Estimated by a model fitted to DFT

| Compound | Theory | Remark | Ideal work of separation [J m-2] |
|---|---|---|---|
| P63/mmc ZrNi3(10-10) on Fd-3m LuRh2(100) | ML-predicted r²SCAN+rVV10 | - | 3.83 |
| Im-3m Cr(100) on Immm Nb3B4(001) | ML-predicted r²SCAN+rVV10 | - | 3.73 |
| La(111) deposited on B-terminated VB2(0001) (aluminium diboride structure) | ML-predicted r²SCAN+rVV10 | this method has passed no lab check, and failed one on pairs that react | 4.12 |
| cubic Pt(100) grown on tetragonal Ti2N(110) | ML-predicted r²SCAN+rVV10 | - | 6.21 |